A fitted model's guesses for materials that may not exist (not calculations).

With ML-r2SCAN+rVV10, we obtain for the titanium niobium bismuth telluride TiNb4Bi3Te12 (space group Pmm2) a N(EF) of 0.338 per eV per atom. With ML-r²SCAN, we obtain for the potassium zinc gold sulfide K2ZnAu4S4 (space group P1) (at 300 K) a frequency at 50% cumulative lattice thermal conductivity of 20.3 cm⁻¹.